Machine-learning estimates, not calculations

HfMo2(111) on GaF3(01-12) | estimated r2SCAN+rVV10 (remark: this method failed a lab check: work of separation) | work of separation (WoS): 2.46 J m⁻²
IrGe4(10-10) on Ti3AlC2(0001) | estimated r2SCAN+rVV10 | work of separation (WoS): 4 J m⁻²